Neural-network predictions for materials that may not exist:

According to ML-r²SCAN, the (102) surface plane of Cu2Pd3Zn (space group P4/mmm) has a work function Φ of 4.7 eV.
According to ML-HSE, O6Ra3W (space group Fm-3m) has an estimated electronic band gap of 3.9 eV.
At the ML-HSE06 + SOC level, a GaSb/In0.125Al0.6875Ga0.1875Sb heterostructure on GaSb(001) (remark: this method failed a lab check) shows a conduction band offset (In0.125Al0.6875Ga0.1875Sb relative to GaSb) of 0.4 eV.
According to ML-HSE, GaHgLuO4 (space group R3m) has an estimated electronic band gap of 2.3 eV.